compound	method	remark	hole barrier from the first layer into the second [eV]
InGaP (In content 12.5%)/AlAsP (P content 12.5%) heterostructure, (001) orientation, at the in-plane lattice constant of Al₀.₅Ga₀.₅P	ML-HSE06 with spin–orbit coupling	this method failed a lab check	0.02
AlP0.0625Sb0.9375/Al0.375Ga0.625As0.6875Sb0.3125 on In0.125Ga0.875Sb(001)	ML-HSE06 with spin–orbit coupling	this method failed a lab check	-0.22
AlGaN (Al content 37.5%)/In₀.₂₅Al₀.₃₁₂₅Ga₀.₄₃₇₅N heterostructure, (0001) orientation, at the in-plane lattice constant of GaN	ML-HSE06 with spin–orbit coupling	this method failed a lab check	-0.30
Si0.0625Ge0.9375/GaAs on AlAs0.875Sb0.125(110)	ML-HSE06 with spin–orbit coupling	this method failed a lab check	0.57
InGaAs (In content 12.5%)/In₀.₇₅Ga₀.₂₅As₀.₃₇₅P₀.₆₂₅ heterostructure, (001) orientation, at the in-plane lattice constant of Al₀.₃₇₅Ga₀.₆₂₅Sb	ML-HSE06 with spin–orbit coupling	this method failed a lab check	0.32
In0.5625Al0.4375P/In0.125Al0.875As on GaAs(110)	ML-HSE06 with spin–orbit coupling	this method failed a lab check	-0.28
GaAsP (P content 93.75%)/GaAsP (P content 50%) heterostructure, (001) orientation, at the in-plane lattice constant of GaAs	ML-HSE06 with spin–orbit coupling	this method failed a lab check	-0.11
InGaAs (In content 93.75%)/Ga₀.₁₈₇₅Al₀.₈₁₂₅As₀.₃₇₅Sb₀.₆₂₅ heterostructure, (110) orientation, at the in-plane lattice constant of GaSb	ML-HSE06 with spin–orbit coupling	this method failed a lab check	-0.15